Estimated by a model fitted to DFT

[ML-estimated HSE06] β-silicon nitride (#176), defect pair of S replacing N and Si on the N site (S_N–Si_N): binding energy of the complex for (S_N–Si_N)²⁺ formed from S_N⁺ + Si_N⁺ (positive = bound) = -0.42 eV
[estimated HSE06] corundum (alumina), defect pair of Cu in an interstitial position and F in an interstitial position (Cu_i–F_i) (remark: shallow levels aren't counted): (+/0) charge transition level above the VBM = 3.26 eV
[surrogate HSE06] 3C-silicon carbide (#216), defect pair of Mo replacing C and S replacing C (Mo_C–S_C): binding energy of the complex for (Mo_C–S_C)³⁺ formed from Mo_C⁺ + S_C²⁺ (positive = bound) = -0.79 eV
[surrogate HSE06] alpha-quartz silica (#154), defect pair of Na replacing Si and Cr in an interstitial position (Na_Si–Cr_i) (remark: shallow levels aren't counted): (+/0) charge transition level above the VBM = 2.81 eV
[estimated HSE06] silicon, defect pair of Cl in an interstitial position and F in an interstitial position (Cl_i–F_i): binding energy of the complex for neutral pair from neutral constituents (positive = bound) = 1.94 eV
[ML-estimated HSE06] IGZO (#10), defect pair of Al replacing Ga and Zn on the In site (Al_Ga–Zn_In), ordered alloy: binding energy of the complex for (Al_Ga–Zn_In)⁰ formed from Al_Ga⁰ + Zn_In⁰ (positive = bound) = 0.05 eV
[surrogate HSE06] monoclinic zirconia (#14), defect pair of P replacing O and F in an interstitial position (P_O–F_i): binding energy of the complex for (P_O–F_i)⁴⁺ formed from P_O⁵⁺ + F_i⁻ (positive = bound) = 2.53 eV
[surrogate HSE06] germanium, defect pair of substitutional Te and Ni in an interstitial position (Te_Ge–Ni_i): binding energy of the complex for neutral pair from neutral constituents (positive = bound) = -0.01 eV
[estimated HSE06] cubic scandium oxide (#206), defect pair of F replacing O and N replacing O (F_O–N_O) (remark: shallow levels aren't counted): (3+/2+) charge transition level below the CBM = 4.11 eV
[surrogate HSE06] gallium nitride, defect pair of Ca replacing Ga and the N self-interstitial (Ca_Ga–N_i) (remark: shallow levels aren't counted): (2+/+) charge transition level above the VBM = 0.87 eV
[ML-HSE06] β-gallium oxide, defect pair of Ba replacing Ga and H in an interstitial position (Ba_Ga–H_i) (remark: shallow levels aren't counted): (+/0) charge transition level above the VBM = 0.95 eV
[ML-HSE06] zinc oxide, defect pair of Y replacing Zn and Mn in an interstitial position (Y_Zn–Mn_i): binding energy of the complex for (Y_Zn–Mn_i)³⁺ formed from Y_Zn⁺ + Mn_i²⁺ (positive = bound) = -0.98 eV